Predictions of a model fitted to DFT for known or invented materials:

Calculations on Zn3Ni2Nb3 in P-62m with ML-DFT-r2SCAN yield a predicted energy gap of 0.00 eV.
Calculations on Pd24Cu14Fe21Mn2Mg in P4/m with ML-DFT-r2SCAN yield a predicted energy gap of 0.00 eV.
Calculations on Sn3N4 in I-43d with ML-TASK yield a predicted energy gap of 1.15 eV.
With ML-r2SCAN+U, we obtain for MnFe2SiNiSnO8 in R3 a predicted energy gap of 1.73 eV.
Calculations on MoSc2HfBa3O11 in P2/m with ML-DFT-r2SCAN yield a predicted energy gap of 2.23 eV.
With ML-r2SCAN+U, we obtain for Bi3CrK20F32 in Pc a predicted energy gap of 3.79 eV.
Calculations on PdRh8B2 in C2/m with ML-DFT-r2SCAN yield a predicted energy gap of 0.00 eV.
With ML-DFT-r2SCAN, we obtain for TaZn5 in I4_1/a a predicted energy gap of 0.00 eV.
Calculations on W4Ti10Mg3O32 in P-42m with ML-r2SCAN+U+rVV10 yield a predicted energy gap of 0.73 eV.
Calculations on Ca34N41 in Amm2 with ML-DFT-r2SCAN yield a predicted energy gap of 0.00 eV.
Calculations on Ta5C3 in P63/mmc with ML-DFT-r2SCAN yield a predicted energy gap of 0.00 eV.
Calculations on Y3AuAl2 in P4/mmm with ML-DFT-r2SCAN yield a predicted energy gap of 0.00 eV.
Calculations on Sn8Ni17Mn7 in Fm-3m with ML-DFT-r2SCAN yield a predicted energy gap of 0.00 eV.
With ML-DFT-r2SCAN, we obtain for IrTa6Sb in Pm-3 a predicted energy gap of 0.00 eV.
With ML-r2SCAN+rVV10, we obtain for YPbRbBr6 in P312 a predicted energy gap of 4.28 eV.
Calculations on Al2ZnBa in R-3m with ML-DFT-r2SCAN yield a predicted energy gap of 0.00 eV.
With ML-DFT-r2SCAN, we obtain for V12NiMg5O36 in C2/m a predicted energy gap of 1.74 eV.
Calculations on ScBaAgF6 in P-31c with ML-DFT-r2SCAN yield a predicted energy gap of 3.69 eV.
With ML-DFT-r2SCAN, we obtain for In4Mg19Ba6 in F-43m a predicted energy gap of 0.00 eV.
With ML-r2SCAN+rVV10, we obtain for TlZn4LiGe4F30 in P-1 a predicted energy gap of 1.60 eV.
Calculations on Ba13GeO14 in P2_1/m with ML-r2SCAN+U yield a predicted energy gap of 1.57 eV.
Calculations on Mo2Er5O12 in C2 with ML-DFT-r2SCAN (remark: 4f levels left out) yield a predicted energy gap of 0.46 eV.
Calculations on Zr9In6N13 in P-3m1 with ML-DFT-r2SCAN yield a predicted energy gap of 0.00 eV.
With ML-DFT-r2SCAN, we obtain for ZrIr6Si4 in P-6m2 a predicted energy gap of 0.00 eV.
Calculations on Zr5Ge4 in Pnma with ML-DFT-r2SCAN yield a predicted energy gap of 0.00 eV.
Calculations on Cu15K10Cs5As6P4 in P-1 with ML-TASK yield a predicted energy gap of 1.92 eV.
Calculations on Ag5Ni5Cu10Ca4 in Pmmm with ML-DFT-r2SCAN yield a predicted energy gap of 0.00 eV.
With ML-r2SCANh, we obtain for WNiCa2O6 in I4/m a predicted energy gap of 4.04 eV.
With ML-DFT-r2SCAN, we obtain for MnAg3S4 in P-31m a predicted energy gap of 0.00 eV.
With ML-DFT-r2SCAN, we obtain for HfTiMoRh in F-43m a predicted energy gap of 0.00 eV.
With ML-r2SCAN+rVV10, we obtain for YSr2Te3 in P-3m1 a predicted energy gap of 0.00 eV.
Calculations on Sr3Hf4Ti2Te15 in Pmn21 with ML-DFT-r2SCAN yield a predicted energy gap of 0.00 eV.